1. Li6ZnO4 (space group Cmcm), (010) surface: ML-r2SCAN ionization potential (IP) 4.25 eV
2. Ag₂CdSiTeSe₃ (space group Cm, monoclinic), interstitial hydrogen (Hᵢ): an ML model of the study of a defect (r2SCAN+rVV10, against HSE06's band edges) (remark: further charges may be stable) formation energy of the defect with the Fermi level at mid-gap, under growth conditions that favour it 1.51 eV
3. LiCu₃AlRhO₆ (space group C2, monoclinic), (100) facet: ML-r2SCAN ionization potential (IP) 4.72 eV
4. Zn₂Au₃I₉ (space group P4₂/ncm, tetragonal): ML-GW (G0W0 from r2SCAN) estimated energy gap 2.01 eV
5. Al₃VIn₃Te₁₁ (space group Pm, monoclinic): ML-r2SCAN estimated energy gap 0.24 eV
6. IrTe₂/HfS₂ monolayer junction: ML-r2SCAN+rVV10 unrelaxed work of separation W_sep 0.26 J m⁻²
7. Li3Au3Sn2 (space group P-4m2): ML-r2SCAN shear modulus G 19.3 GPa
8. ScAl₄C₄ (space group P3̄m1, trigonal), (101̄0) facet: ML-r2SCAN surface energy per unit area 1.75 J m⁻²
9. Ta₈Sn₈O₃₁ (space group Aea2, orthorhombic): ML-HSE06 high-frequency dielectric constant 4.94
10. SrPtRuSi₂ (space group P4/mmm, tetragonal): ML-r2SCAN Drude plasma frequency 3.76 eV
11. Cs₃RhCl₆ (space group C2/m, monoclinic), (131) facet: ML-r2SCAN+rVV10 ionization potential (IP) 5.45 eV
12. amorphous Al72Si21Ba7 oxide: ML-r2SCAN+rVV10 (remark: a learned potential made the glass) ΔEf -3.17 eV per atom